According to ML-r2SCAN, ordered Ba0.5Ca0.5Au in Pm-3m, No. 221 has a plasma energy ħω_p of 5.2 eV.
According to ML-r2SCAN, Ni4IrPd in P4/mmm, No. 123 has a plasma energy ħω_p of 5.9 eV.
At the ML-r2SCAN level, Ga5Rh4Y in P4/mmm shows a plasma energy ħω_p of 4.2 eV.
According to ML-r2SCAN+rVV10, Sr4O3 in R-3m, No. 166 has a plasma energy ħω_p of 2.2 eV.
At the ML-r2SCAN level, BaNp2Sb2Mo2S12 in P-3m1, No. 164 shows a plasma energy ħω_p of 0.7 eV.
According to ML-r2SCAN+rVV10, Ra4Ca4TeAs5 in P63mc has a plasma energy ħω_p of 1.2 eV.
At the ML-r2SCAN level, MgCu6Si2 in P4/mmm, No. 123 shows a plasma energy ħω_p of 6.2 eV.
According to ML-r2SCAN, FZn4Ga in P6/mmm, No. 191 has a plasma energy ħω_p of 6.9 eV.
According to ML-r2SCAN, Co5Pt6Cu in Cmmm, No. 65 has a plasma energy ħω_p of 5.8 eV.
At the ML-r2SCAN level, NdMnB in Immm shows a r2SCAN plasma frequency of 2.6 eV.
According to ML-r2SCAN, Ba6Ni2In in R32, No. 155 has a plasma energy ħω_p of 1.5 eV.
According to ML-r2SCAN, Ti5Pt4Ru in P4/mmm, No. 123 has a plasma energy ħω_p of 4.5 eV.
At the ML-r2SCAN level, ordered Dy3HoIn0.5Ga1.5CuSi3 in P2/m, No. 10 shows a plasma energy ħω_p of 2.7 eV.
According to ML-r2SCAN, Pt8Zn3Si5 in Pm has a plasma energy ħω_p of 3.9 eV.
According to ML-r2SCAN, Al14Ni13W in P-1, No. 2 has a plasma energy ħω_p of 3.6 eV.
According to ML-r2SCAN, Bi4SbAsS2 in P2/m, No. 10 has a plasma energy ħω_p of 5.1 eV.
According to ML-r2SCAN, La2PtPd3Si4 in P-4m2, No. 115 has a plasma energy ħω_p of 4.6 eV.
At the ML-r2SCAN level, Fe2MnGa in I4/mmm, No. 139 shows a plasma energy ħω_p of 3.9 eV.
According to ML-r2SCAN, ordered Bi3SbTe0.5Se1.5 in C2/m, No. 12 has a plasma energy ħω_p of 3.5 eV.
According to ML-r2SCAN, LaZnAl2 in Pnma, No. 62 has a plasma energy ħω_p of 2.7 eV.
According to ML-r2SCAN, Sc2InTi in P4/mmm, No. 123 has a plasma energy ħω_p of 2.4 eV.
According to ML-r2SCAN, MnCu5AsPd2Pt8 in P4mm, No. 99 has a plasma energy ħω_p of 4.8 eV.
According to ML-r2SCAN, La2Pt3SiGe4 in P-4m2, No. 115 has a plasma energy ħω_p of 4.0 eV.
According to ML-r2SCAN, InTiS2 in C2/m has a plasma energy ħω_p of 3.5 eV.
According to ML-r2SCAN, from the Fermi surface, Cu2RuSn in P6_3/mmc, No. 194 has an average plasma frequency of 5.1 eV.
According to ML-r2SCAN+rVV10, RuSn4 in P4/nbm, No. 125 has a plasma energy ħω_p of 3.8 eV.
According to ML-r2SCAN, ordered Hf0.5Ti0.5Rh3 in P4/mmm, No. 123 has a plasma energy ħω_p of 5.6 eV.
At the ML-r2SCAN level, HoZr3Ir2 in Fd-3m, No. 227 shows a plasma energy ħω_p of 2.0 eV.
At the ML-r2SCAN level, Au8GaSi2 in C2/m shows a plasma energy ħω_p of 5.1 eV.
According to ML-r2SCAN, Ta10Ge6C in P-31m, No. 162 has a plasma energy ħω_p of 3.4 eV.
According to ML-r2SCAN, Sr2ScPt3Ge4 in P-4m2, No. 115 has a plasma energy ħω_p of 4.0 eV.
At the ML-r2SCAN level, Ta3SiAg2Pd4Pt in Fddd shows a plasma energy ħω_p of 3.1 eV.